Approximate values: calculated results with some random noise added.

In the approximate r2SCAN description of As-vacancy-assisted migration of As-site Se in InGaAs2 (P-4m2, ordered zinc-blende, +2 charge state) (remark: The guest and the vacancy have formal charges of one sign, so they may repel, and be kept together only by the definition), the 3D migration energy E_m (upper bound) is about 2.19 eV.
Estimated metastable (3-/2-) CTL below the CBM for Ge at the Si position neighboring Ti at the Si position in β-silicon nitride (remark: Ge_Si–Ti_Si(-3) has rearranged away from the named sites; some electrons of Ge_Si–Ti_Si(-3) may be the host's own) (approximate HSE06): about 0.84 eV.
For migration of the In interstitial in strontium titanate (I4/mcm, tetragonal, +3 charge state), approximate r2SCAN gives the migration barrier in all three dimensions as about 0.74 eV.
Evaluating the work of separation for a hexagonal MoN (10-11)/α-Ta (110) stack with approximate r²SCAN+rVV10 gives about 4.98 J/m².
Q: What is the approximate HSE06 binding energy of the complex (neutral pair from neutral constituents, energy cost of separating the pair) for Hf on Si's site next to P on Si's site in α-quartz SiO2 (P3221)? A: 0.0 eV.
If you need the binding energy of the complex (Fermi energy at the conduction band edge, energy cost of separating the pair) for Ga at the Al position neighboring H in an interstitial position in theta-alumina (C2/m), approximate HSE06 gives -0.2 eV.
The approximate r2SCAN result for the activation energy for diffusion (E_a) of Mo migration by the vacancy mechanism in Co (P63/mmc, hcp, on Co's site, paired with a vacancy of Co) is 2.75 eV.
With approximate HSE06, the segregation energy from bulk Si for Cu (interstitial) at the boundary between the Si0.75Ge0.25 layer and the underlying Si(110) (1.19×10¹⁴ cm⁻²) (remark: the alloy is an ordered stand-in) is -0.01 eV.
Note on La at the Hf position neighboring N at the O position in hafnium oxide (Pca21) (remark: La_Hf–N_O(+4) has rearranged away from the named sites; La_Hf–N_O(+4) may not be converged): (2+/4+) CTL above the VBM with approximate r2SCAN is about 0.75 eV.
For reference, the approximate HSE06 with spin–orbit coupling valence band offset (first layer relative to the second layer) for Al0.625Ga0.375As0.625P0.375/AlAs0.6875P0.3125 on AlAs(001) is 0.30 eV.
The value we adopt for the approximate r²SCAN+rVV10 with HSE06 band edges conduction band offset (top layer relative to the bottom layer) of MoS2 on WSeTe is about -0.72 eV.
[approximate HSE06 with spin–orbit coupling] The Φ_Bn shift for the As dopant occupying Si site 2 in layer 4 of an amorphous Ti0.50(Si,Ge)0.50 contact to Si0.5Ge0.5 (1 Ge and 3 Si nearest neighbors, sample 9) is about -0.6 eV.
As for substitutional P on Si site 2 (1 Co and 4 Si neighbors) in layer 2 of the a-Co0.50Si0.50/Si interface (sample 1), the segregation energy relative to the bulk with approximate r²SCAN (VASP, relaxed) comes out at -0.74 eV.
Approximate r²SCAN+rVV10 puts the work of separation for a monoclinic Ta2Te3 (20-1)/zinc-blende BeTe (110) stack (remark: this method failed a lab check: work of separation) at about 0.04 J/m².
In the case of Mo0.5W0.5Te2 on BiTeI (remark: unreliable, as it has next to no gap), the conduction band offset (top layer relative to the bottom layer) from approximate r²SCAN+rVV10 with HSE06 band edges is about 1.2 eV.
